Estimates, from a fitted model

ML-estimated maximum zone-centre phonon frequency [cm⁻¹]
KCl₃ | 384
CS | 1486
NaCo₂Au | 278
RbInC₂N₂ | 2157
Na₂Yb₂Ti₃O₁₀ | 792
Sc2GeTe5 | 259
CsScC₂O₆ | 1456
Li₂Ni(MoO₄)₂ | 920
Fe₁.₇₅Mn₀.₂₅Mo₃O₈ | 795
AgBi(AsSe₃)₂ | 254
LiNb₀.₆₃Ta₀.₃₇O₃ | 883
YBrO | 528
Mg2Sb1.47P0.53O7 | 1029
Zn₀.₉₄Mn₀.₀₆S (No. 216) | 326
EuSb₀.₂O₀.₈ | 262
Na₂Er₃Al₂GaS₁₀ | 457